A fitted model's guesses for materials that may not exist (not calculations):

Ir (111) on a Ta2C (01−12) (anti-CdI2 type) substrate / ML-r2SCAN+rVV10 (remark: this method failed a lab check) / Young's contact angle 51 deg
Na32H32N2O4Zn (space group C2) / ML-DFT-r2SCAN / r²SCAN energy gap without spin-orbit interaction 2.8 eV